According to ML-r2SCAN+U, Cs2Be3V2O8(CO3) [C2] has a highest longitudinal-optic mode frequency at the Brillouin zone centre of 1419 1/cm.
According to ML-DFT-r2SCAN, C7H5LaO7S [P1, triclinic] has a highest longitudinal-optic mode frequency at the Brillouin zone centre of 3439 1/cm.
According to ML-DFT-r2SCAN, Pb12O17 [P-1] has a highest longitudinal-optic mode frequency at the Brillouin zone centre of 601 1/cm.
At the ML-r2SCAN+rVV10 level, SrAg2SiSeS3 [P1] shows a highest longitudinal-optic mode frequency at the Brillouin zone centre of 541 1/cm.
According to ML-r2SCAN+rVV10, K2Te8Mo2RhW [Immm] has a highest longitudinal-optic mode frequency at the Brillouin zone centre of 284 1/cm.
According to ML-DFT-r2SCAN, SiPbClF11 [P31c, trigonal] has a highest longitudinal-optic mode frequency at the Brillouin zone centre of 881 1/cm.
According to ML-r2SCAN+rVV10, Cd8Ba3Te4Se7 [R3m, rhombohedral] has a highest longitudinal-optic mode frequency at the Brillouin zone centre of 209 1/cm.
At the ML-r2SCAN+rVV10 level, Ba2ZnZrO5 [F-43m] shows a highest longitudinal-optic mode frequency at the Brillouin zone centre of 701 1/cm.